Predictions of a model fitted to DFT for known or invented materials (not first-principles results)

Mo5N8 (P2/m); ML-DFT (r2SCAN); product of resistivity and mean free path: 45.7 ×10⁻¹⁶ Ω m²
Sn2Al4IrCa2 (I4/mmm); ML-DFT (r2SCAN); product of resistivity and mean free path: 31.7 ×10⁻¹⁶ Ω m²
SnAl2Rh4Si (P4/mmm); ML-DFT (r2SCAN); product of resistivity and mean free path: 13.1 ×10⁻¹⁶ Ω m²
Ge3SbTe4 (I4/mmm); ML-r2SCAN+rVV10; product of resistivity and mean free path: 16.9 ×10⁻¹⁶ Ω m²